Surrogate-model predictions

crystal	functional	remark	ideal work of separation (W_sep) [J/m²]
P4/mmm NbRu(101) on Pnma BaCu2Se2(001)	ML-estimated r²SCAN+rVV10	this method failed a lab check: work of separation	2.7
P63/mcm Ti5Si3(10-10) on Pm-3m TbMg(100)	ML-estimated r²SCAN+rVV10	-	2.9
Pnma Pd3B(001) on P21/c ZnAs2(100)	ML-estimated r²SCAN+rVV10	this method failed a lab check: work of separation	1.5
MnAs(101̄0) (P6₃/mmc) on a Tm₂O₂S(011̄1) (P3̄m1) substrate	ML-estimated r²SCAN+rVV10	this method failed a lab check: work of separation	0.9
BaPd(010) (Cmcm) on a V(110) (Im3̄m) substrate	ML-estimated r²SCAN+rVV10	-	2
Dy(0001) (P6₃/mmc) on a Pt₂Te₃(0001) (R3̄m) substrate	ML-estimated r²SCAN+rVV10	-	2.1
Pt₂Si₃(0001) (P6₃/mmc) on an IrO₂(101) (P4₂/mnm) substrate	ML-estimated r²SCAN+rVV10	-	3.1
BaTe₃(001) (P4̄2₁m) on a BN(100) (F4̄3m) substrate	ML-estimated r²SCAN+rVV10	-	0.6